Machine-learning estimates, not calculations

Crystal, Symmetry, System, Theory, Migration barrier [eV]
Ge, Fd-3m, "Sb migration by the interstitial mechanism, diamond-cubic, charge -1", ML-predicted hybrid DFT (HSE06), 1
tin oxide (SnO), P4/nmm, "interstitial silicon diffusion, tetragonal, charge state +4", ML-predicted DFT (r2SCAN), 1.48
HfO2, P21/c, "N migration by the vacancy mechanism, monoclinic, on O's site, paired with a vacancy of O, charge -1", ML-predicted hybrid DFT (HSE06), 3.17
zinc selenide (ZnSe), F4̄3m, "interstitial tungsten diffusion, zinc-blende, charge state +1", ML-predicted hybrid DFT (HSE06), 1.04